Estimates, from a fitted model

For each compound: ML-estimated band gap energy [electronvolts]; ML-estimated Debye θ [kelvin]
C2/c Sr0.99Eu0.01Ga4O7, 4.66 387
AgZn<sub>1.8</sub>Hg<sub>0.2</sub>GaSe<sub>4</sub>, 1.64 229
CoP<sub>0.3</sub>Sb<sub>2.7</sub>, 0.24 321
Sr<sub>2.99</sub>Tb<sub>0.01</sub>Al<sub>2</sub>O<sub>6</sub> (Pa-3, #205), 5.91 469
NdBaAsO, 1.33 249
CsAsPbO4, 3.93 201
Ca<sub>0.01</sub>Cd<sub>0.99</sub>F<sub>2</sub>, 6.95 326
Fd-3m Ge0.98Si0.02, 0.73 371